Predictions of a model fitted to DFT (not calculations)

amorphous Ta55Ti25Ni20
functional: ML-DFT (r2SCAN)
remark: a learned potential made the glass
density: 12.5 g/cm³

melt-quenched amorphous SnO₂-Ga₂O₃-Al₂O₃ (20.4 mol% Ga₂O₃ and 20.4 mol% Al₂O₃, balance SnO₂)
functional: ML-r2SCAN+rVV10
remark: a learned potential made the glass
density: 5.5 g/cm³